Machine-learning estimates, not calculations

With surrogate r²SCAN+rVV10, we obtain for β-W(100) on a tetragonal Ti₅Te₄(100) substrate a work of separation W_sep of 1.87 J m⁻².
Calculations on Fm-3m HoS(100) on Pm-3m HoTl(111) with surrogate r²SCAN+rVV10 yield a work of separation W_sep of 1.26 J m⁻².
Calculations on orthorhombic ScAlN₂(110) [wurtzite (10-10)] on a rhombohedral SrCN₂(01-12) substrate with surrogate r²SCAN+rVV10 yield a work of separation W_sep of 1.26 J m⁻².
With surrogate r²SCAN+rVV10, we obtain for CsCl-type PrCd(100) on a cubic LaMg(100) substrate a work of separation W_sep of 2 J m⁻².
Calculations on cubic NaF(100) on a cubic BaS(100) substrate with surrogate r²SCAN+rVV10 yield a work of separation W_sep of 0.39 J m⁻².
With surrogate r²SCAN+rVV10, we obtain for monoclinic InNbO₄(110) on a cubic AlSb(110) substrate a work of separation W_sep of 1.06 J m⁻².
With surrogate r²SCAN+rVV10, we obtain for Fm-3m Au(100) on P-3m1 Ba5Ta4O15(0001) (remark: this method failed a lab check: work of separation) a work of separation W_sep of 0.58 J m⁻².
Calculations on tetragonal PdHg(110) on an α-W(111) substrate with surrogate r²SCAN+rVV10 yield a work of separation W_sep of 3.15 J m⁻².
With surrogate r²SCAN+rVV10, we obtain for fcc Au(111) on a fluorite-type DyH₂(110) substrate a work of separation W_sep of 2.15 J m⁻².
With surrogate r²SCAN+rVV10, we obtain for bcc Na(110) on an orthorhombic V₆Si₅(011) substrate a work of separation W_sep of 1.17 J m⁻².
With surrogate r²SCAN+rVV10, we obtain for cubic PbS(111) on a rhombohedral KNdS₂(10-11) substrate a work of separation W_sep of 0.53 J m⁻².
Calculations on hexagonal Hf(10-11) on an orthorhombic InSbS₃(001) substrate with surrogate r²SCAN+rVV10 (remark: this method failed a lab check: work of separation) yield a work of separation W_sep of 3.4 J m⁻².